Estimated by a model fitted to DFT

Crystal	Symmetry	Case	Method	Remark	Result
3C-SiC	-	Cl_C-V_C pair	estimated HSE06	shallow levels aren't counted	location of ε(+4/+3) above the valence band edge 0.25 eV
ferroelectric orthorhombic HfO2	-	W substituting for Hf beside a W atom occupying a Hf site	surrogate HSE06	shallow levels aren't counted	position of the -1/-2 level above the VBM 4.82 eV
α-quartz SiO2	-	lithium interstitial beside aluminum substituting for silicon	ML-predicted HSE06	shallow levels aren't counted	transition level above valence band (+1/0) 0.31 eV
wurtzite GaN	P63mc	Fe_Ga-Ta_Ga pair	ML-predicted HSE06	shallow levels aren't counted	thermodynamic +2/+1 level above the valence band 1.73 eV
wurtzite AlN	-	complex of B in place of one Al atom and W on the Al site	surrogate HSE06	shallow levels aren't counted	E(-1/-2) − E_VBM 5.35 eV